ML-r2SCAN gives the (11-2) surface plane of Fe₂Sc₁₃ (space group #2) a vacuum work function of 3.5 eV.

ML-HSE06 predicts that the (11-20) surface plane of HgGa₄As₄Se (space group #160) (from the bulk band edges) has an ionization energy of 5.3 eV.

ML-r2SCAN gives Ta2Ni on SiGe(110) an interfacial energy γ of 0.5 J m⁻².

ML-r2SCAN+rVV10 gives glassy SnAlOx (Sn:Al = 61:39) (remark: a learned potential made the glass) an energy of formation ΔE_f of -2.2 eV/atom.